1. amorphous silicon scandium oxynitride (Sc/(Si+Sc) = 0.1, N/(N+O) = 0.36): an ML model of a learned potential volumetric mass density 2.7 g cm⁻³
2. RaRh2F8 (C2/m): ML-r²SCAN effective mass (holes) 9 m_0
3. Mg4RhLa (F-43m, no. 216): ML-r²SCAN formation energy per atom -0.3 eV per atom
4. monolayer PtS2 on Ru(11-20): ML-r2SCAN+rVV10 unrelaxed separation energy per unit area 4.7 J/m^2
5. Ag2CuLa6 (P2_1/c, no. 14): ML-r²SCAN ω_p 1.7 eV
6. PbAt2 (R-3m): ML-r²SCAN clamped-ion dielectric permittivity ε(∞) 7.3
7. CuAu(101) in contact with GaN(11−20): ML-r2SCAN+rVV10 with HSE06 band edges n-type barrier height 1.5 eV
8. InY2SbO7 (Imma, no. 74), In-on-Sb antisite defect: ML-HSE (remark: further charges may be stable) (+1/0) donor level above the valence band 0.4 eV